Learned estimates of DFT results for possibly hypothetical materials:

an ML model of the study of a defect (r2SCAN, against HSE06's band edges) run on CaGeO3 (space group Pnma), interstitial H (remark: further charges may be stable) finished: defect formation energy at mid-gap under the most favorable growth conditions = 0.50 eV
ML-r2SCAN+D3 run on a-AlSiTeSe (atomic ratio Al:Si:Te:Se = 10:14:25:51) (remark: a learned potential made the glass) finished: energy of formation (E_form) = -0.29 eV/atom
an ML model of the study of adsorption in HSE06+D4 (starting from r2SCAN's structures) run on orthorhombic Sr2BaGe(001) (space group Cmcm) finished: H adsorption energy (HSE06+D4) = -0.92 eV
ML-r²SCAN run on silver containing dissolved fluorine at 750 kelvin finished: grain-boundary segregation free energy ΔG_seg = -0.59 eV